Estimates, from a fitted model

Table. ML-estimated high-frequency dielectric constant.
Ga$_{0.4}$In$_{0.6}$N: 6.0
Co$_{1.58}$Sc$_{1.42}$SbO$_6$: 4.01
I$_3$KNi: 4.27
Pr$_{1.84}$Bi$_{0.16}$Ru$_2$O$_{6.94}$: 7.6
O$_4$PrTa: 4.56
Mn$_2$N$_4$Sm$_2$Te: 10.2
HgI$_3$Tl: 5.8
Be$_2$Cr$_4$La$_3$O$_{15}$Ta: 4.59
BaV2Se8Ni2: 10.7
Cd$_{0.97}$Eu$_{0.03}$Br: 4.74
BaCu$_3$O$_{12}$Ti$_4$: 6.2
CaMn(CO3)2: 2.86
Al$_{0.12}$In$_{0.076}$Ga$_{0.304}$B$_{0.5}$P: 9.2
CaO$_4$Pt$_3$: 11.3
Eu$_6$Ga$_3$P$_7$: 11.0